Estimates, from a fitted model

Each compound, then its ML-estimated electron effective mass [m₀]
K₄Mg₃ICl₉, 0.424
K3ScGe2O7, 0.54
neodymium gadolinium aluminum telluride (Nd₃GdAl₄Te₁₂), 0.75
indium aluminum zinc oxide (InAlZn₃O₆), 0.289
dolomite-type BaSnB₂O₆, 0.74
Sc0.7Al0.3N (Fm-3m), 0.421
iron tin selenide (Fe₀.₈₄Sn₀.₁₆Se), 3.26
scandium zinc indium oxide (ScZn₂InO₅), 0.327